| Crystal | Space group | Theory | Result |
|---|---|---|---|
| CuIn4AsTe8 | Cm | ML-r²SCAN+rVV10 shifted to the HSE06 gap | n(0) 3.6 |
| intermetallic Sc$_3$Ru$_4$Al | Pmmm | ML-r²SCAN | elastic stiffness constant C$_{66}$ 69 GPa |